Surrogate-model predictions

When hexagonal Zr(0001) on top of rhombohedral Bi₂Te₃(0001) is calculated with estimated r²SCAN+rVV10 (remark: this method failed a lab check: work of separation), the work of separation is 1.95 J/m².